According to an ML model of a dielectric-dependent hybrid with spin–orbit coupling, β-Al0.5In0.5GaO3/β-Ga2O3 on β-AlIn0.5Ga0.5O3(−201) (remark: this method failed a lab check) has a CBO (β-Ga2O3 − β-Al0.5In0.5GaO3) of -0.21 eV.